Learned estimates of DFT results for real and hypothetical materials

Formula & Symmetry & Case & Theory & Result \\
\hline
K4O4Os(11-1) slab & C2/m, #12 & - & ML-RPBE & adsorption energy of O by RPBE 0.75 eV \\
B8Bi8I(001) slab & C2/m, #12 & - & an ML model of the study of adsorption in HSE06 (starting from r2SCAN's structures) & adsorption energy of S by HSE06 0.27 eV \\
Ga2Mo4Pt9(10-12) slab & P-3m1, #164 & - & an ML model of the study of adsorption in HSE06 (starting from r2SCAN's structures) & adsorption energy of H by HSE06 -0.75 eV \\
Se4SiTl2(010) slab & Pm, #6 & - & an ML model of the study of adsorption in HSE06+D4 (starting from r2SCAN's structures) & adsorption energy of H by HSE06+D4 0.98 eV \\
B2BeFe6(301) slab & I4/mcm, #140 & - & an ML model of the study of adsorption in HSE06 (starting from r2SCAN's structures) & adsorption energy of N by HSE06 -1.20 eV \\
Au4BiPd5(101) slab & P4/mmm, #123 & - & ML-RPBE & adsorption energy of Cl by RPBE -0.37 eV \\
BrCuHgSe(210) slab & Pmma, #51 & - & an ML model of the study of adsorption in HSE06+D4 (starting from r2SCAN+rVV10's structures) & adsorption energy of CO by HSE06+D4 -0.53 eV \\
InGa2Se3S & Cc & (201) surface & an ML model of the study of adsorption in HSE06+D4 (starting from r2SCAN's structures) & adsorption energy of O by HSE06+D4 1.44 eV \\